# Approximate values from a learned model for possibly hypothetical materials (not first-principles results)

- BaGe(PO4)2 (space group No. 12), K on the Ba site (KBa), in the growth that favours it most: ML-r2SCAN with HSE06 band edges (remark: further charges may be stable) energy of defect formation with the Fermi level at the gap centre -0.7 eV
- GeB6S6 (space group No. 2): ML-r2SCAN predicted E_gap 1.9 eV
- TaNbTe2I2O2 (space group No. 2): ML-r2SCAN high-frequency dielectric constant ε∞ (r2SCAN) 10
- CaNi4As2 (01-18) (space group No. 166): ML-RPBE ΔE_H (RPBE) -0.5 eV
- Sr2GaGeN (space group No. 11), at 300 K: ML-r2SCAN+rVV10 κL (isotopically pure) 4 W m⁻¹ K⁻¹
- SrSbO3 (space group P21/c), (101) surface: ML-r2SCAN IP 4.2 eV
- VPd4Al (space group No. 123): ML-r2SCAN G 63 GPa
- junction between Ga0.875Al0.125Sb and Ga0.75In0.25Sb, pseudomorphic on AlSb(001): ML-HSE06 with spin–orbit coupling (remark: this method failed a lab check) CBM of the second layer relative to the first layer -0.2 eV
- tetragonal Rb2HgO2(001)/monoclinic ScNbO4(110): ML-r2SCAN+rVV10 (remark: this method failed a lab check) W_sep 0.4 J/m^2
- single-layer MoSSe (Se side down) on a HfN(100) electrode: ML-r2SCAN+rVV10 with HSE06 band edges (remark: this method failed a lab check) n-type Schottky barrier height 0.4 eV
- cubic HfC(100)/orthorhombic KO(010): ML-r2SCAN+rVV10 (remark: this method failed a lab check) W_sep 0.6 J/m^2
- single-layer WSe2 with an a-Ge0.8Zr0.2O2 overlayer: ML-r2SCAN with hybrid band edges (remark: a learned potential made the glass; this method failed a lab check) ΔEc (insulator relative to the semiconductor) 0.2 eV
- Ga in Cu at 650 K: ML-r2SCAN Gibbs energy of GB segregation -0.2 eV
- R-3m KPrS2(0001) on P42/mnm MgF2(100): ML-r2SCAN+rVV10 with HSE06 band edges (remark: 4f levels left out) VBM of the film relative to the substrate 7.0 eV
- Gd21Ti3W8O40 (101) (space group No. 87): ML-r2SCAN IP 3.0 eV
- amorphous In31Si25Sb28Te16 (at.%): ML-r2SCAN+rVV10 (remark: a learned potential made the glass) modulus of elasticity in tension 42 GPa